Estimated by a model fitted to DFT

- V3B4(112)/CaZn2As2(0001): ML-predicted r²SCAN+rVV10 (remark: this method failed a lab check: work of separation) work of separation (WoS) 1.88 J/m^2
- BaZnO2(0001)/PbF2(110): ML-predicted r²SCAN+rVV10 work of separation (WoS) 0.83 J/m^2